Properties predicted by machine learning for materials that may not exist.

compound, functional, dipole-induced potential shift at the interface [eV]
cubic NaCl(100) deposited on chalcopyrite CaGeN₂(110), ML-r2SCAN+rVV10, -0.17
cubic SrTiO₃(110) deposited on cubic BaSnO₃(100), ML-r2SCAN+rVV10, 0.22
hexagonal ZnO(112̄0) deposited on hexagonal ZnO(101̄0), ML-r2SCAN+rVV10, -0.03
L12 HfIr₃(110) deposited on monoclinic ScTaO₄(010), ML-r2SCAN+rVV10, 0.67
cubic V₃Si(111) deposited on rhombohedral MgAl₂Se₄(0001), ML-r2SCAN+rVV10, 0.23
cubic HfPdSn(110) deposited on trigonal BaMg₂P₂(101̄1), ML-r2SCAN+rVV10, 1.82
Immm RbO(011) on I-42d CuGaSe2(101), ML-r2SCAN+rVV10, -2.52
rutile RuO₂(101) deposited on tetragonal Ba₃SiO₅(110), ML-r2SCAN+rVV10, 2.60
"hexagonal MoS₂(0001) deposited on orthorhombic LiC(101), coincidence cell 3", ML-r2SCAN+rVV10, 0.18
hexagonal BN(0001) deposited on orthorhombic Ta₃N₅(110), ML-r2SCAN+rVV10, -0.50
trigonal Ta₂C(101̄0) deposited on hexagonal BN(0001), ML-r2SCAN+rVV10, 1.21
tetragonal BiOBr(001) deposited on orthorhombic Ta₃N₅(110), ML-r2SCAN+rVV10, -0.52
rhombohedral RbTmS₂(0001) deposited on tetragonal WO₃(001), ML-r2SCAN+rVV10, -4.41
cubic TiW(110) [bcc (110)] deposited on rhombohedral ZnSnO₃(112̄0), ML-r2SCAN+rVV10, -0.68
cubic ZnAl₂O₄(100) deposited on rhombohedral Bi₂Te₂S(0001), ML-r2SCAN+rVV10, 0.81
pyrite-type PdAs₂(111) deposited on tetragonal InGaAs₂(001) [zincblende (100)], ML-r2SCAN+rVV10, 0.29